A fitted model's guesses for real and hypothetical materials (not simulated directly)

[ML-DFT-r2SCAN] MnFe2Te2PbO9 in P2_1/m: h⁺ polaron eff. mass = 6.5 m_0
[ML-r²SCAN+rVV10 and r²SCAN] SrCaMgAs2 in Cmc21: h⁺ polaron eff. mass = 0.56 m_0
[ML-DFT-r2SCAN] AgLa3SiTe7 in P1: h⁺ polaron eff. mass = 0.69 m_0
[ML-r²SCAN+rVV10 and r²SCAN] SrCaSbAuKr in F-43m: h⁺ polaron eff. mass = 0.217 m_0